Estimates, from a fitted model

Columns: ML-estimated melting point [kelvins]; ML-estimated Debye temperature [K]; ML-estimated enthalpy of formation [eV/atom]; ML-estimated thermal conductivity [W/m·K]
Cr3.89Pd0.11 1987 577 0.07 19.5
As5In2 868 220 -0.14 1.75
BaCrHg2 982 136 -0.23 3.17
Nd3RuBi5 1431 167 -0.76 6.6
ScSeCl7 482 172 -1.29 1.07
Rh2PdSb (#139) 1589 274 -0.40 27.6
KCaCo3 991 233 0.07 12.1
CuCNO 583 210 -0.30 2.16
Rb3EuCl6 979 153 -2.35 1.08
MnSn 1144 295 -0.09 8.5
DyGaS3 1393 282 -1.64 1.52
La26Fe8In9 1010 165 -0.32 0.88
NbH5 481 398 0.05 16.0
Bi2Tb 1337 156 -0.71 13.6
Rb0.4Cs1.6TeBr6 962 121 -1.20 0.383
Cs2LaCl5 1018 166 -2.56 0.69
La5In3Cl 1418 191 -0.86 1.50
Ga2Pb2S5 1111 211 -0.73 1.00
Tb6WO12 2353 402 -3.58 2.17
MoAg 1649 330 0.26 51
NiSiN2 1818 710 -0.65 25.4
PFe2Sn 1218 352 -0.28 10.2
VCr2 2000 534 -0.01 41.0
CuIn2Se3Br 1073 181 -0.63 1.43